Source of all values: a machine-learned model estimating the named method's output, not calculations or measurements. Some random noise has been added.

Note that the ML-estimated HSE06 sequential binding energy (energy with which the preformed neutral cluster holds one further neutral interstitial) for one Hf atom in an interstitial position attached to a dopant-vacancy complex of composition Mg2V in germanium is 1.83 eV.
The ML-estimated HSE06 value of the capture energy (drop in energy on adding one neutral interstitial to the neutral cluster) for Si containing a single Ni interstitial attached to a dopant-vacancy complex of composition B3V is 2.81 eV.
For vanadium substituting for Si with a single Ru interstitial as its nearest neighbour in silicon, the binding energy (neutral pair relative to its separate neutral parts, positive if bound) expected from ML-estimated HSE06 is about 1.81 eV.
The table lists the ML-estimated HSE06 neutral-interstitial binding energy for the defect in germanium made by adding interstitial Pt to a monovacancy with two As substituted in its first shell as about 3.5 eV.
Evaluating the overall binding energy for the SnBi2V complex in Si (remark: all defects neutral) with ML-estimated HSE06 gives 4.6 eV.
With ML-estimated HSE06, the defect binding energy (pair and separate parts all uncharged, positive means bound) for an extra Hf atom between lattice sites in the first coordination shell of an interstitial Al atom in silicon is about 1.03 eV.
Property: pair binding strength (energy by which the neutral pair lies below its separate neutral constituents); system: the Ni_i defect adjacent to a single Nb interstitial in germanium; ML-estimated HSE06 value: about 0.99 eV.
Result for the complex formed when the Au_i defect joins a vacancy whose nearest neighbours include one N in Si (remark: all defects neutral), ML-estimated HSE06 level, binding energy of the added interstitial: 5.1 eV.
This section concerns substitutional Fe on the Si site and the Cu_Si substitutional defect side by side in Si (Fd-3m), whose pair dissociation energy (energy needed to split the neutral pair into isolated neutral defects) in ML-estimated HSE06 is about 0.6 eV.
At the ML-estimated HSE06 level, the capture energy (drop in energy on adding one neutral interstitial to the neutral cluster) for Ge containing an extra Ni atom between lattice sites attached to the vacancy-dopant cluster MgV is 2.2 eV.
The ML-estimated HSE06 number for the total neutral-cluster binding energy of the vacancy-dopant cluster B3V in Ge (Fd-3m) is 0.3 eV.
Note that the ML-estimated HSE06 binding energy (drop in energy from two distant neutral defects to one neutral pair) for Pd at an interstitial site in the first coordination shell of Mn occupying one Ge site in SiGe (F-43m) is about 1.56 eV.
For a single Ta interstitial trapped by a complex of one vacancy and one As on adjoining lattice sites in Si (Fd-3m), ML-estimated HSE06 gives the interstitial detachment energy (cost of moving the added interstitial far from the cluster, all species neutral) as 3.48 eV.
